Surrogate-model predictions

When a Fm-3m HoTe (100)/I-4 ZnAl2Te4 (100) junction is calculated with ML-estimated r2SCAN+rVV10 (remark: this method failed a lab check: work of separation), the work of separation W_sep is 0.5 J m⁻².

When a Cmcm Ta3N5 (001)/Fdd2 Au2O3 (010) junction is calculated with ML-estimated r2SCAN+rVV10, the work of separation W_sep is 3.4 J m⁻².

We ran ML-estimated r2SCAN+rVV10 on a Fm-3m Al (111)/Pm-3m TaIr3 (110) junction and found that its work of separation W_sep is 5.1 J m⁻².

When an I4/mmm Bi2O2Te (103)/Fm-3m KH (110) junction is calculated with ML-estimated r2SCAN+rVV10, the work of separation W_sep is 0.6 J m⁻².

We ran ML-estimated r2SCAN+rVV10 on a P-31c Ti6O (0001)/Pa-3 PtAs2 (100) junction (remark: this method failed a lab check: work of separation) and found that its work of separation W_sep is 3.7 J m⁻².

When a P63mc MoN (11-20)/Fm-3m Pt (111) junction is calculated with ML-estimated r2SCAN+rVV10, the work of separation W_sep is 3.9 J m⁻².

When a Fm-3m HfN (100)/Ia-3 AgSbF6 (100) junction is calculated with ML-estimated r2SCAN+rVV10 (remark: this method failed a lab check: work of separation), the work of separation W_sep is 4.4 J m⁻².

We ran ML-estimated r2SCAN+rVV10 on an Ia-3 La2O3 (110)/I-42d CuAlS2 (101) junction and found that its work of separation W_sep is 1.6 J m⁻².

We ran ML-estimated r2SCAN+rVV10 on V (110)/ruthenium diboride-type RuB2 (210) (remark: this method has passed no lab check, and failed one on pairs that react) and found that its work of separation W_sep is 5.3 J m⁻².

We ran ML-estimated r2SCAN+rVV10 on a Fm-3m Ni (110)/R-3m RbSmO2 (10-14) junction (remark: this method failed a lab check: work of separation) and found that its work of separation W_sep is 1.5 J m⁻².

We ran ML-estimated r2SCAN+rVV10 on Pmmn TaNi3(001) on Pna21 ZnSiN2(100) (remark: this method failed a lab check: work of separation) and found that its work of separation W_sep is 2.8 J m⁻².

We ran ML-estimated r2SCAN+rVV10 on a Fm-3m VH2 (110)/Pnma ThS2 (100) junction (remark: this method failed a lab check: work of separation) and found that its work of separation W_sep is 1.2 J m⁻².